# Estimates from a network trained on simulations for possibly hypothetical materials (not calculations)

Within ML-r2SCAN+rVV10 shifted to the HSE06 gap, As5 Li1 Si2 Sr3 (P2_1) is found to have a direct absorption onset at α = 1 μm⁻¹ of 1.90 eV.
Ca3 Ni2 Pd2 (P3m1) was studied in ML-r²SCAN, where its ρλ figure of merit along the worst transport axis equals 32.5 ×10⁻¹⁶ Ω m².